According to ML-r²SCAN with HSE06's shift, amorphous Al73Mg14Si9B4 oxide (remark: a learned potential made the glass; this method failed a lab check) has a refractive index at 633 nm of 1.64.